These calculated values have been blurred a little, so none is exact

beta-Ga2O3, carbon-chlorine pair (C_O–Cl_O) | approximate hybrid DFT (HSE06) (remark: C_O–Cl_O(+5) may not be converged; the host may rearrange around C_O–Cl_O(+5)) | E_bind for C_O^•••• + Cl_O^• -> (C_O-Cl_O)^••••• (energy released on pairing) -0.97 eV
GaAs, silicon-lithium pair (Si_As–Li_i) | approximate hybrid DFT (HSE06) | E_bind for EF = Ev + Eg/2 (energy released on pairing) 0.47 eV
4H-SiC, arsenic-boron pair (As_Si–B_C) | approximate hybrid DFT (HSE06) | E_bind for As_Si^• + B_C^× -> (As_Si-B_C)^• (energy released on pairing) 0.84 eV
fluorite CaF2, oxygen-yttrium pair (O_F–Y_Ca) | approximate hybrid DFT (HSE06) (remark: the host may rearrange around O_F–Y_Ca(-2); the host may rearrange around Y_Ca(-1)) | E_bind for O_F′ + Y_Ca′ -> (O_F-Y_Ca)′′ (energy released on pairing) 0.02 eV
GaN, iron-scandium pair (Fe_Ga–Sc_Ga) | approximate hybrid DFT (HSE06) | E_bind for EF = Ev + Eg/2 (energy released on pairing) -0.42 eV
AlN, lithium-lithium pair (Li_Al–Li_Al) | approximate hybrid DFT (HSE06) (remark: Li_Al–Li_Al can rearrange into a lower defect) | E_bind for Li_Al′ + Li_Al′ -> (Li_Al-Li_Al)′′ (energy released on pairing) -0.04 eV
C-type Y2O3, germanium-zirconium pair (Ge_Y–Zr_Y) | approximate hybrid DFT (HSE06) | E_bind for Ge_Y′ + Zr_Y^× -> (Ge_Y-Zr_Y)′ (energy released on pairing) 0.8 eV
alpha-Al2O3, zinc-vacancy pair (Zn_Al–v_Al) | approximate hybrid DFT (HSE06) (remark: Zn_Al–v_Al(+1) can rearrange into a lower defect; Zn_Al–v_Al can rearrange into a lower defect; the host may rearrange around v_Al(+1); v_Al can rearrange into a lower defect) | E_bind for Zn_Al^× + v_Al^• -> (Zn_Al-v_Al)^• (energy released on pairing) 0.05 eV
monoclinic HfO2, calcium-calcium pair (Ca_Hf–Ca_Hf) | approximate hybrid DFT (HSE06) (remark: the host may rearrange around Ca_Hf–Ca_Hf(-1); the host may rearrange around Ca_Hf(0)) | E_bind for Ca_Hf′ + Ca_Hf^× -> (Ca_Hf-Ca_Hf)′ (energy released on pairing) 0.99 eV
2H-WSe2 [P63/mmc], Nb on W's site next to a vacancy of Se | approximate hybrid DFT (HSE06) | E_bind for Nb_W′ + v_Se^× -> (Nb_W-v_Se)′ (energy released on pairing) 0.4 eV